Learned estimates of DFT results for materials that may not exist

Compound  Space group  Method  Optical reflectivity R at 450 nm [%]
LaRhPd2  I-4m2  ML-r2SCAN  50.3
Al2Pd9Zn  P4/mmm  ML-r2SCAN  63.2
YPd3Sb  Imma  ML-r2SCAN  47.4
Ca4WAl3  I4/mmm  ML-r2SCAN  52.2
ZrTaCr4  F-43m  ML-r2SCAN  63.8
Zr4CuGa  I422  ML-r2SCAN  54.2
Mg7Sc7In2Au4  Amm2  ML-r2SCAN  52.6
Mg2Ag9Ga  P4/mmm  ML-r2SCAN  66.1
LaCu10In  Pmmm  ML-r2SCAN  55.2
Mg7Pd2Ga2  Immm  ML-r2SCAN  69.6
Ta10Zn5Ga12Cu6Sn3  P4mm  ML-r2SCAN  51.8
TbMn4Fe8  I4/mmm  ML-r2SCAN  52.5
Sr3YTa2O9  P-3m1  ML-r2SCAN  5.7
Cu6AuIr  P-6m2  ML-r2SCAN  61.6
CaAu3Pd  Pa-3  ML-r2SCAN  50.9
Sc3LaGa5  Cmmm  ML-r2SCAN  51.8
LaFe2P4W  R3  ML-r2SCAN  46.1
Ti4Nb5CoPd  C2/m  ML-r2SCAN  56.6
Mg4VGe7  I-4m2  ML-r2SCAN  59.3
Hf5Zr4Ga2Fe8Ru  R3m  ML-r2SCAN  52.2
Al2PPdGa4  Amm2  ML-r2SCAN  63.2
Rh4In3Mg  P4/mbm  ML-r2SCAN  47.7
Y2MnAgC  C2/m  ML-r2SCAN  41.8
VAl2  Cmmm  ML-r2SCAN  48.3
Sc3Ti36Zn3Ga14Rh  Amm2  ML-r2SCAN  51.6
TiPtCo  Cmcm  ML-r2SCAN  57.2
Y3PdAl  Pnma  ML-r2SCAN  45.9
LaTc2P2  P4/nmm  ML-r2SCAN  46.5
ordered Sc4Zn0.5Hg0.5S5  I-4m2  ML-r2SCAN  18.6
Ba2YPt4Sn3  P-4m2  ML-r2SCAN  39.2
Y5Cd3GaCoAg6  Fm-3m  ML-r2SCAN  50.9
RuPd2Cu  P4/mmm  ML-r2SCAN  69.0